# A fitted model's guesses for real and hypothetical materials

ML-r2SCAN meta-GGA run on Y3MgPt8 in R3m finished: plasma frequency = 3.59 eV
ML-r2SCAN meta-GGA run on Zn2AuPt in P-3m1 finished: plasma frequency = 7.68 eV
ML-r2SCAN meta-GGA run on Sc6InS4 in Cmcm finished: plasma frequency = 2.36 eV
ML-r2SCAN meta-GGA run on Hf3Fe12Si2Sn6B in R3m finished: plasma frequency = 1.45 eV
ML-r2SCAN meta-GGA run on GaIr6Mo5 in Immm finished: plasma frequency = 4.45 eV
ML-r2SCAN meta-GGA run on Ga17Al6Ba6 in I4/mmm finished: plasma frequency = 3.01 eV
ML-r2SCAN meta-GGA run on SnZn2Ca6 in Immm finished: plasma frequency = 2.17 eV
ML-r2SCAN meta-GGA run on Ti2HfN in R-3m finished: plasma frequency = 3.48 eV